These calculated values have been blurred a little, so none is exact

{"compound": "cubic Sc2O3", "system": "Si substituting for Sc and a single N atom replacing O side by side", "method": "approximate HSE06", "+3/+2 level, VBM-referenced [eV]": 1.69}
{"compound": "α-Al2O3", "system": "nearest-neighbour pair of Zr on the Al sublattice and Zr occupying one Al site", "method": "approximate HSE06", "transition level above valence band (-1/-2) [eV]": 7.7}
{"compound": "beta-Si3N4", "space_group": "P63/m", "system": "nearest-neighbor pair of an extra, interstitial oxygen atom and substitutional silicon on the nitrogen sublattice", "method": "approximate HSE06", "remark": "Si_N–O_i(+1) can rearrange into a lower defect; the host may rearrange around Si_N–O_i(+1); Si_N–O_i can rearrange into a lower defect", "fixed-charge binding energy for Si_N(+1) + O_i(0) → Si_N–O_i(+1) [eV]": 2.17}
{"compound": "beta-SiC", "system": "O_C-V_C pair", "method": "approximate HSE06", "complex binding energy for total charge +4 [eV]": -1.66}
{"compound": "α-quartz SiO2", "system": "extra H atom between lattice sites adjacent to one Sn atom in place of a host Si atom", "method": "approximate HSE06", "binding energy at E_F = the valence band's top [eV]": 0.35}
{"compound": "wurtzite AlN", "system": "empty Al lattice site adjacent to one S atom in place of a host N atom", "method": "approximate HSE06", "remark": "S_N–v_Al can rearrange into a lower defect", "ε(-1/-2) − E_V [eV]": 2.36}
{"compound": "monoclinic Ga2O3", "system": "Ca replacing a Ga atom paired with a Zn atom occupying a Ga site", "method": "approximate HSE06", "remark": "the host may rearrange around Ca_Ga–Zn_Ga(+1)", "CBM-referenced depth of ε(+1/0) [eV]": 3.46}
{"compound": "monoclinic HfO2", "space_group": "P21/c", "system": "Ta on Hf's site next to Y on Hf's site", "method": "approximate HSE06", "binding energy of the pair in charge state 0 [eV]": 0.26}
{"compound": "InGaZnO4", "space_group": "P2/m", "system": "Al_Zn-Li_Zn pair, an ordered alloy", "method": "approximate HSE06", "E_B (neutral) [eV]": 2.81}
{"compound": "cubic Y2O3", "space_group": "Ia-3", "system": "Si atom occupying an Y site paired with a Zr_Y substitution", "method": "approximate HSE06", "binding energy evaluated at mid-gap [eV]": 0.29}
{"compound": "A-type La2O3", "system": "nearest-neighbour configuration of Ge at a site normally held by La and the Zr_La substitutional defect", "method": "approximate HSE06", "remark": "Ge_La–Zr_La(0) has rearranged away from the named sites; the host may rearrange around Ge_La–Zr_La(0); a level of Zr_La(0) may be missing", "binding energy (positive if they attract) (between neutral defects) [eV]": 1.88}
{"compound": "zinc-blende InP", "system": "In vacancy with the C-on-P substitution as its nearest neighbour", "method": "approximate HSE06", "remark": "C_P–v_In can rearrange into a lower defect; v_In can rearrange into a lower defect", "binding energy (positive if they attract) (C_P(-1) + v_In(-2) → C_P–v_In(-3)) [eV]": -0.19}
{"compound": "BN", "space_group": "F-43m", "system": "V_B-V_N pair", "method": "approximate HSE06", "remark": "v_N can rearrange into a lower defect", "fixed-charge binding energy (q = 0) [eV]": 2.99}
{"compound": "germanium", "system": "carbon replacing a germanium atom next to sulfur in place of one germanium atom", "method": "approximate HSE06", "binding energy of the complex formed via C_Ge(0) + S_Ge(+1) → C_Ge–S_Ge(+1) [eV]": 0.98}
{"compound": "wurtzite GaN", "system": "substitutional germanium on the gallium sublattice paired with sulfur replacing a nitrogen atom", "method": "approximate HSE06", "binding energy (positive if they attract) (between neutral defects) [eV]": -1.07}
{"compound": "ZnTe", "space_group": "F-43m", "system": "nitrogen atom occupying a tellurium site beside a Cl_Te substitution", "method": "approximate HSE06", "equilibrium binding energy at the valence band's top [eV]": 0.46}